formula; space group; functional; bulk modulus [GPa]
RbBe2(AlO3)F2; R32, #155; ML-r²SCAN; 68
RbPuO4; P2_1/c, #14; ML-r²SCAN; 38
Tb4La6Te15; C2/m, #12; ML-r2SCAN+D4; 36
LaAu8; I4/mmm; ML-r²SCAN; 120
PuAsO4; P2_1/c, #14; ML-r²SCAN; 110
Ba5TcN4F2; Amm2, #38; ML-r²SCAN; 56
Ba2Ac2SiSe2S; Pmma, #51; ML-r2SCAN+rVV10; 51
Sr4MgZn3Sb4; Amm2, #38; ML-r²SCAN; 41